{"compound": "Si3O4N2H2", "space_group": "Cc, monoclinic", "method": "ML-DFT-r2SCAN", "mean κ_lat at room temperature with no phonon–isotope scattering (r2SCAN phonon BTE) [W/m·K]": 8}